Surrogate-model predictions

estimated r2SCAN+rVV10 run on L12 Ni₃Si(110)/cubic TiN(100) interface finished: ideal work of separation (W_sep) = 2.8 J m-2
estimated r2SCAN+rVV10 run on cubic HfN(100)/tetragonal LaOF(001) interface (remark: this method failed a lab check: work of separation) finished: ideal work of separation (W_sep) = 1.54 J m-2
estimated r2SCAN+rVV10 run on tetragonal Hf₃Si₂(100)/CsCl-type HoRh(100) interface finished: ideal work of separation (W_sep) = 4.6 J m-2
estimated r2SCAN+rVV10 run on Zr-terminated ZrB₂(0001) (aluminium diboride structure)/W(110) interface (remark: this method has passed no lab check, and failed one on pairs that react) finished: separation work = 4.96 J m-2
estimated r2SCAN+rVV10 run on W5Si3-type V₅Si₃(101)/hexagonal Mg(0001) interface finished: ideal work of separation (W_sep) = 2.23 J m-2
estimated r2SCAN+rVV10 run on face-centered cubic Th(100)/calcium ferrite-type SrIn₂O₄(001) interface (remark: this method failed a lab check: work of separation) finished: ideal work of separation (W_sep) = 3.16 J m-2
estimated r2SCAN+rVV10 run on Cmcm BaPd(111) on P6/mmm HfB2(11-20) finished: ideal work of separation (W_sep) = 2.41 J m-2
estimated r2SCAN+rVV10 run on tetragonal Mo₂B(001)/cubic perovskite KTaO₃(100) interface (remark: this method failed a lab check: work of separation) finished: ideal work of separation (W_sep) = 1 J m-2